Machine-learning estimates for known or invented materials

Calculations on KGeSe2 in R3m, #160 with ML-HSE yield an estimated E_g^SOC of 1.37 eV.